# Estimates from a network trained on simulations for materials that may not exist (not simulated directly)

Q: What does ML-r2SCAN give for monoclinic Ag2 Au1 La8 in C2/m?
A: The Young's modulus is 37.4 GPa.

Task: estimate the ML-r2SCAN result for monoclinic Ba2 Cu1 F8 Zn1 in P2_1.
Answer: Young's modulus 63 GPa

Task: estimate the ML-r2SCAN result for tetragonal Nb1 P2 Sb2 Ti1 in P4mm.
Answer: Young's modulus 182 GPa

Task: estimate the ML-r²SCAN+rVV10 result for orthorhombic Co1 Se3 in Pnnm.
Answer: Young's modulus 117 GPa